Learned estimates of DFT results (not simulated directly).

With ML-DFT-r2SCAN, we obtain for the (0001) surface of Sm2Zn5Ga2 [R-3m] a workfunction of 3.6 eV.
With ML-DFT-r2SCAN, we obtain for the CaPdAl2(010) surface [Cmcm, no. 63] a workfunction of 2.5 eV.
With ML-DFT-r2SCAN, we obtain for the Zr4PtSi(332) surface [P4/mcc, no. 124] a workfunction of 3.8 eV.
Calculations on the Ge3Te4(11-20) surface [R-3, no. 148] with ML-DFT-r2SCAN yield a workfunction of 4.9 eV.
Calculations on the MgZnAl3(001) surface [Pnma, no. 62] with ML-DFT-r2SCAN yield a workfunction of 4.0 eV.
Calculations on the (001) surface of HfTiTa2B4 [Pmm2] with ML-DFT-r2SCAN yield a workfunction of 3.8 eV.
Calculations on the (11-22) surface of Sr2BiAsAu4 [P-6m2] with ML-r²SCAN+rVV10 yield a workfunction of 3.7 eV.
With ML-DFT-r2SCAN, we obtain for the Li2B(11-20) surface [P-3m1, no. 164] a workfunction of 2.9 eV.